Estimates for ideal, clean interfaces

According to ML-predicted r2SCAN+rVV10, P-43m Cu3VSe4(100) on P4/nmm LaOF(001) has a work of separation of 0.62 J/m².
According to ML-predicted r2SCAN+rVV10, I-4 Ti3Ge(101) on P21/c MoO2(10-1) has a work of separation of 3.82 J/m².
According to ML-predicted r2SCAN+rVV10, cubic Si(111) with an orthorhombic Cu2SnTe3(010) overlayer (remark: this method failed a lab check: work of separation) has a work of separation of 1.5 J/m².
According to ML-predicted r2SCAN+rVV10, tetragonal GeO2(101) with a fcc Pd(100) overlayer (remark: this method failed a lab check: work of separation) has a work of separation of 1.63 J/m².
According to ML-predicted r2SCAN+rVV10, cubic VN(100) with a monoclinic Hf2Te(001) overlayer has a work of separation of 1.5 J/m².
According to ML-predicted r2SCAN+rVV10, cubic Cu3TaSe4(110) with a tetragonal TiAl3(001) overlayer (remark: this method failed a lab check: work of separation) has a work of separation of 1.49 J/m².
At the ML-predicted r2SCAN+rVV10 level, P63/mcm Nb5N6(0001) on P6/mmm LaCu2(10-10) shows a work of separation of 2.57 J/m².
At the ML-predicted r2SCAN+rVV10 level, rhombohedral Ba2BiSbO6(01-12) with a B2 TiRe(100) overlayer (remark: this method failed a lab check: work of separation) shows a work of separation of 1.5 J/m².
According to ML-predicted r2SCAN+rVV10, face-centered cubic Ni(111) with an AuCu3-type TmIn3(100) overlayer has a work of separation of 3.06 J/m².
At the ML-predicted r2SCAN+rVV10 level, Pm-3m HfIr3(100) on P6/mmm NdGa2(10-11) shows a work of separation of 4.49 J/m².
According to ML-predicted r2SCAN+rVV10, orthorhombic TiSi(210) with a hexagonal Hf(10-10) overlayer has a work of separation of 3.9 J/m².
At the ML-predicted r2SCAN+rVV10 level, cubic LaCd(111) with a hexagonal LaZn5(0001) overlayer shows a work of separation of 2.73 J/m².